Neural-network predictions for possibly hypothetical materials (not simulated directly).

[ML-r2SCAN with hybrid band edges, after melting in r2SCAN] Si channel with a Si0.9Mg0.1O1.9 dielectric (remark: this method failed a lab check): electron barrier = 2.9 eV
[ML-r2SCAN with hybrid band edges] 4H-SiC channel with a Ge0.6Ga0.4O1.2 dielectric (remark: a learned potential made the glass; this method failed a lab check): electron barrier = -0.6 eV
[ML-r2SCAN with hybrid band edges] Si channel with a HfxTi1−xO2 (x = 0.9) dielectric (remark: a learned potential made the glass; this method failed a lab check): electron barrier = 1.2 eV
[ML-r2SCAN with hybrid band edges] amorphous Ta0.9Si0.1O2.45 on GaN (remark: a learned potential made the glass; this method failed a lab check): electron barrier = 1.3 eV
[ML-r2SCAN with hybrid band edges] amorphous ScYO3 on SiGe (remark: a learned potential made the glass; this method failed a lab check): electron barrier = 2.1 eV
[ML-r2SCAN with hybrid band edges] 3C-SiC channel with a Ca0.9Hf0.1O1.1 dielectric (remark: a learned potential made the glass; this method failed a lab check): electron barrier = 2.2 eV
[ML-r2SCAN with hybrid band edges] Ge7Sn channel with an YN dielectric (remark: a learned potential made the glass; this method failed a lab check): electron barrier = 1.1 eV
[ML-r2SCAN with hybrid band edges] Ge channel with an AlO0.33N0.78 dielectric (remark: a learned potential made the glass; this method failed a lab check): electron barrier = 1.8 eV
[ML-r2SCAN with hybrid band edges] 4H-SiC channel with a NbTaO5 dielectric (remark: a learned potential made the glass; this method failed a lab check): electron barrier = 0.0 eV
[ML-r2SCAN with hybrid band edges] 4H-SiC channel with a Mg0.7Sc0.3O1.15 dielectric (remark: a learned potential made the glass; this method failed a lab check): electron barrier = 0.2 eV
[ML-r2SCAN with hybrid band edges] Si channel with an Al2Si2O7 dielectric (remark: a learned potential made the glass; this method failed a lab check): electron barrier = 2.3 eV
[ML-r2SCAN with hybrid band edges] amorphous Ti0.9P0.1O2.05 on monolayer WSe2 (remark: a learned potential made the glass; this method failed a lab check): electron barrier = -0.3 eV
[ML-r2SCAN with hybrid band edges] Ge channel with an Al0.9Ga0.1S1.5 dielectric (remark: a learned potential made the glass; this method failed a lab check): electron barrier = 2.1 eV
[ML-r2SCAN with hybrid band edges] monolayer WS2 channel with an Y2Zn2O5 dielectric (remark: a learned potential made the glass; this method failed a lab check): electron barrier = 1.8 eV
[ML-r2SCAN with hybrid band edges] GaN channel with a Be0.6Zr0.4O1.4 dielectric (remark: a learned potential made the glass; this method failed a lab check): electron barrier = 1.9 eV
[ML-r2SCAN with hybrid band edges] 4H-SiC channel with an Al0.9Nb0.1O1.6 dielectric (remark: a learned potential made the glass; this method failed a lab check): electron barrier = 0.7 eV
[ML-r2SCAN with hybrid band edges] Si channel with a Hf0.7Zn0.3O1.7 dielectric (remark: a learned potential made the glass; this method failed a lab check): electron barrier = 1.2 eV
[ML-r2SCAN with hybrid band edges] GaN channel with a Ta0.7Lu0.3O2.2 dielectric (remark: a learned potential made the glass; this method failed a lab check): electron barrier = 1.5 eV
[ML-r2SCAN with hybrid band edges] 4H-SiC channel with an Al0.8Ta0.2O1.7 dielectric (remark: a learned potential made the glass; this method failed a lab check): electron barrier = 0.9 eV
[ML-r2SCAN with hybrid band edges] GaN channel with a Mg0.9Ti0.1O1.1 dielectric (remark: a learned potential made the glass; this method failed a lab check): electron barrier = 1.3 eV
[ML-r2SCAN with hybrid band edges] GaN channel with a Ti0.8Er0.2O1.9 dielectric (remark: a learned potential made the glass; this method failed a lab check; 4f levels left out): electron barrier = 0.7 eV
[ML-r2SCAN with hybrid band edges] monolayer MoS2 channel with an Y0.6La0.4O1.5 dielectric (remark: a learned potential made the glass; this method failed a lab check): electron barrier = 3.6 eV
[ML-r2SCAN with hybrid band edges] 3C-SiC channel with a HfxZr1−xO2 (x = 0.9) dielectric (remark: a learned potential made the glass; this method failed a lab check): electron barrier = 2.4 eV
[ML-r2SCAN with hybrid band edges] InAlAs2 channel with an Y0.8Hf0.2O0.97N0.42 dielectric (remark: a learned potential made the glass; this method failed a lab check): electron barrier = 1.3 eV